trigonal InSiTe3 (space group P-31m, #162), F_Te center, optimal growth conditions for forming the defect
functional: ML-r2SCAN+rVV10 with HSE06 band edges
remark: further charges may be stable
E_form (EF at midgap): 0.90 eV

monoclinic NaAc2SbO6 (space group P21/c, #14), Te_Sb center, optimal growth conditions for forming the defect
functional: ML-r2SCAN with HSE06 band edges
remark: further charges may be stable
E_form (EF at midgap): 0.06 eV

Sr3Ga2O6 (space group I4/mmm), Tb on Sr's site, in the growth that favours it most
functional: ML-r2SCAN with HSE06 band edges
remark: further charges may be stable
E_form (EF at midgap): -0.94 eV

rhombohedral scandium indium oxide (ScInO3) (space group R-3, #148), Mg_Sc center, optimal growth conditions for forming the defect
functional: ML-r2SCAN with HSE06 band edges
remark: further charges may be stable
E_form (EF at midgap): 0.35 eV

trigonal lanthanum magnesium gold phosphide (LaMgAuP2) (space group P3m1, #156), Si_P center, optimal growth conditions for forming the defect
functional: ML-r2SCAN with HSE06 band edges
remark: further charges may be stable
E_form (EF at midgap): 1.20 eV

orthorhombic calcium indium aluminum sulfide (CaInAlS4) (space group Cmcm, #63), Sn_In center, optimal growth conditions for forming the defect
functional: ML-r2SCAN with HSE06 band edges
remark: further charges may be stable
E_form (EF at midgap): 0.15 eV

rhombohedral MgAl4As4Se (space group R3m, #160), Li_Mg center, optimal growth conditions for forming the defect
functional: ML-r2SCAN with HSE06 band edges
remark: further charges may be stable
E_form (EF at midgap): 0.29 eV

monoclinic RuPSe (space group P21/c, #14), Bi_Se center, optimal growth conditions for forming the defect
functional: ML-r2SCAN with HSE06 band edges
remark: further charges may be stable
E_form (EF at midgap): 1.77 eV

cubic zinc aluminum oxide (ZnAl2O4) (space group Fd-3m, #227), Mg_Al center, optimal growth conditions for forming the defect
functional: ML-r2SCAN with HSE06 band edges
remark: further charges may be stable
E_form (EF at midgap): 0.01 eV

rhombohedral scandium aluminum oxide (ScAl3O6) (space group R-3, #148), V_Sc center, optimal growth conditions for forming the defect
functional: ML-r2SCAN with HSE06 band edges
remark: further charges may be stable
E_form (EF at midgap): 0.88 eV

germanium (space group Fd-3m, #227), Tm at a substitutional site
functional: an ML model of the study of a defect (r2SCAN, against HSE06's band edges)
remark: further charges may be stable
E_f(defect) at EF = (EV + EC)/2 for the most favorable chemical potentials: 3.17 eV

monoclinic ordered Sc2Se0.5S2.5 (space group C2/m, #12), Ca_Sc center, optimal growth conditions for forming the defect
functional: ML-r2SCAN with HSE06 band edges
remark: further charges may be stable
E_form (EF at midgap): 0.92 eV